Machine-learning estimates, not calculations

{"compound": "Fd-3m YPt2(111) on Pa-3 PdSb2(111)", "method": "ML-predicted r²SCAN+rVV10", "interfacial work of separation [J m⁻²]": 2.78}